Surrogate-model predictions

Within ML-predicted r2SCAN+rVV10, LaCuO₃(112̄0) on top of LiO(112̄0) (remark: this method failed a lab check: work of separation) is found to have a work of separation of 1.9 J/m².

TiSi(210) with a Pd(111) overlayer was studied in ML-predicted r2SCAN+rVV10 (remark: this method has passed no lab check, and failed one on pairs that react), where its work of separation equals 4.1 J/m².

I4/mmm TiGa3(112) on P6/mmm YGa2(10-11) was studied in ML-predicted r2SCAN+rVV10, where its work of separation equals 2.2 J/m².

MgO(110) with a Sb(0001) overlayer was studied in ML-predicted r2SCAN+rVV10 (remark: this method failed a lab check: a work of adhesion's change between two substrates), where its work of separation equals 0.5 J/m².

Zr₃Al₃C₅(0001) on top of MoP(0001) was studied in ML-predicted r2SCAN+rVV10, where its work of separation equals 5.3 J/m².

Within ML-predicted r2SCAN+rVV10, Ni₃S₂(101̄1) on top of Ca₂ZnN₂(001) (remark: this method failed a lab check: work of separation) is found to have a work of separation of 1 J/m².

Within ML-predicted r2SCAN+rVV10, ThRh₃(100) on top of Na(100) is found to have a work of separation of 1.9 J/m².

Within ML-predicted r2SCAN+rVV10, cubic C(110) on top of CuGaO₂(011̄2) is found to have a work of separation of 1.8 J/m².

Within ML-predicted r2SCAN+rVV10, Hf₃Te₂(001) on top of TiC(100) is found to have a work of separation of 0.4 J/m².

TiGe₂(001) on top of Mg₂Si(110) was studied in ML-predicted r2SCAN+rVV10 (remark: this method failed a lab check: work of separation), where its work of separation equals 1.8 J/m².

Within ML-predicted r2SCAN+rVV10, Pt₃Si(111̄) on top of BeO(0001)A (remark: this method failed a lab check: work of separation) is found to have a work of separation of 2.3 J/m².

Bi(0001) on top of ScB₁₂(111) was studied in ML-predicted r2SCAN+rVV10, where its work of separation equals 1.2 J/m².

Within ML-predicted r2SCAN+rVV10, TiRe(111) on top of Mg₂Si(111) (remark: this method failed a lab check: work of separation) is found to have a work of separation of 3.8 J/m².

Within ML-predicted r2SCAN+rVV10, Ti₃InN(100) on top of ZnSnAs₂(100) (remark: this method failed a lab check: work of separation) is found to have a work of separation of 2.7 J/m².

WC(101̄0) on top of ZrS₃(001) was studied in ML-predicted r2SCAN+rVV10 (remark: this method failed a lab check: work of separation), where its work of separation equals 0.4 J/m².

Within ML-predicted r2SCAN+rVV10, ZnF₂(100) with a Mg(0001) overlayer (remark: this method has passed no lab check, and failed one on pairs that react) is found to have a work of separation of 1.3 J/m².